* TaZn3La3Ba5O15 in #186: ML-r²SCAN crystallographic density Dx 6.61 g/cm3
* Al17Cd6LiTe32 in #3: ML-HSE06 crystallographic density Dx 4.68 g/cm3
* Pb2InTaLi4Cs2Br7 in #2: ML-r²SCAN+rVV10 crystallographic density Dx 4.89 g/cm3
* Zn5PdSr6 in #10: ML-r²SCAN crystallographic density Dx 4.52 g/cm3
* Fe2PtB6 in #71: ML-r²SCAN crystallographic density Dx 8.56 g/cm3
* NbV2Sn6Sb2As in R-3m: ML-r²SCAN+rVV10 crystallographic density Dx 7.25 g/cm3
* Ru4Mn2TaHfSb4 in #187: ML-r²SCAN crystallographic density Dx 10.5 g/cm3
* AuSmTe in #129: ML-r²SCAN+rVV10 crystallographic density Dx 10.2 g/cm3
* Hf5Ga4N10 in #166: ML-PBEsol crystallographic density Dx 9.5 g/cm3
* Co8Ni3 in C2/m: ML-r²SCAN+rVV10 crystallographic density Dx 9.2 g/cm3
* Zr25Al15B4C6 in Cmcm: ML-r²SCAN crystallographic density Dx 5.39 g/cm3
* Pd3Se4 in #166: ML-r²SCAN+rVV10 crystallographic density Dx 7.71 g/cm3
* I2BrCl in #35: ML-HSE06+D3 crystallographic density Dx 4.42 g/cm3
* Cd7Pt4Sr3 in #12: ML-r²SCAN crystallographic density Dx 9.3 g/cm3
* As4Te3S3 in #160: ML-rev-vdW-DF2 crystallographic density Dx 5.25 g/cm3
* Sr2KTlBr6 in #146: ML-r²SCAN+rVV10 crystallographic density Dx 3.92 g/cm3
* Ge6B20H27C10I9 in #2: ML-r²SCAN+rVV10 crystallographic density Dx 2.96 g/cm3
* NaSb2TeAuS3 in #2: ML-optB86b-vdW crystallographic density Dx 5.32 g/cm3
* InAg3Ba in #51: ML-r²SCAN crystallographic density Dx 7.47 g/cm3
* Ge2SOF4 in #47: ML-r²SCAN+rVV10 crystallographic density Dx 3.21 g/cm3
* CdZn3K2Te2Se4 in #115: ML-r²SCAN+rVV10 crystallographic density Dx 4.95 g/cm3
* Rb4PtP2O8 in #2: ML-r²SCAN+rVV10 crystallographic density Dx 4.44 g/cm3
* Co2CrTi3 in #65: ML-r²SCAN+rVV10 crystallographic density Dx 6.54 g/cm3
* Ir2Al2P in #127: ML-r²SCAN crystallographic density Dx 10.5 g/cm3